A fitted model's guesses for possibly hypothetical materials (not calculations):

| Formula | Space group | Case | Method | Remark | Result |
|---|---|---|---|---|---|
| Ca7Br2F12 | P-6 | - | ML-r2SCAN | - | maximum IR mode intensity 1297 km/mol |
| Dy4O4(BO3)Br | P21/c, No. 14 | - | ML-r2SCAN | 4f levels left out | estimated smallest direct gap 5.2 eV |
| YMg3Rh | P4/mmm | - | ML-r2SCAN | - | optical dielectric constant (imaginary part, 633 nm) 14 |
| Na2SiSeO6 | R3, No. 146 | V(O)^0 | ML-HSE06 | - | change in total cell magnetization due to one vacancy 0.00 μ_B |
| AgSc5Se8 | F-43m, No. 216 | - | ML-r2SCAN+rVV10 | - | vibrational Helmholtz free energy at 50 K 29 meV/atom |
| CoMgGeO4 | P4122, No. 91 | - | ML-r2SCAN+U | - | Young's modulus of elasticity 217 GPa |
| GaZn | Pm-3m | - | ML-r2SCAN | - | reflectivity (450 nm) 91 % |
| ScRh3Si7 | R-3c, No. 167 | - | ML-r2SCAN | - | maximum plasma energy ħω_p 1.5 eV |
| Sr2Sn3O8 | C2/m | - | ML-r2SCANh, of the electrons alone, at long wavelengths | - | refractive index anisotropy (Δn) 0.11 |
| Sc10Ru3Rh3 | R3m | - | ML-optB86b-vdW | - | electronic density of states at the Fermi level N(EF) 0.6 per eV per atom |
| Y8Sb16Pd7Pt | Cmcm, No. 63 | - | ML-r2SCAN | - | Pugh's ratio B/G 2.7 |
| NiTe2O6Cl2 | P-3, No. 147 | - | ML-r2SCAN+U+rVV10 shifted to the HSE06 gap | - | direct optical absorption onset E_onset at 10 μm⁻¹ 4.6 eV |
| LiNb4Zn2Ge2 | I213, No. 199 | - | ML-r2SCAN | - | optical dielectric constant (imaginary part, 633 nm) 22 |
| K2O | Fd-3m, No. 227 | - | ML-DD-r2SCANH with spin-orbit coupling | - | offset of the lowest direct gap above the band gap computed with DD-r²SCANH 0.05 eV |
| LaNi8As4 | I4/m, No. 87 | - | ML-r2SCAN | - | elastic constant C11 216 GPa |
| SrLaFeTaO6 | Pc, No. 7 | - | ML-r2SCAN+U and HSE06 | - | energy-harvesting figure of merit FOM_max 0.5 GPa |
| YZn2Ga6 | P6/mmm, No. 191 | - | ML-r2SCAN | - | elastic constant C44 19 GPa |
| Ba3In2Sb4 | C2/c, No. 15 | - | ML-r2SCAN+rVV10 | - | estimated V(dE_g/dV) 1.2 eV |
| SrMn5FeBi2O14 | P-1, No. 2 | - | ML-r2SCAN+U and HSE06 | - | ionic dielectric constant 20 |
| Al0.375Ga0.625As0.25Sb0.75/InxAl1−xSb (x = 0.1875) heterojunction grown on InSb(001) | - | - | ML-HSE06+SOC | - | estimated energy gap of In0.1875Al0.8125Sb 0.8 eV |
| RbBeRhSe3 | Cmcm, No. 63 | - | ML-r2SCAN | - | refractive index anisotropy (Δn) 1.16 |
| CsKMg2F6 | P63/mmc, No. 194 | - | ML-r2SCAN+rVV10 | - | vibrational Helmholtz free energy at 50 K 47 meV/atom |
| Rb4MgGa3Ti3O12(AsO4) | P21, No. 4 | - | ML-HSE06 | - | net magnetic moment μ 0.00 μ_B/atom |
| Zn2Sb2O7 | Fd-3m, No. 227 | - | ML-r2SCAN | - | binding energy of the electron polaron 81 meV |